Within ML-r2SCAN with HSE06's shift, a-Ta-Zr-Hf-B-O (cation ratio Ta:Zr:Hf:B = 67:17:9:7) (remark: a learned potential made the glass; this method failed a lab check) is found to have an estimated Tauc gap of 4.7 eV.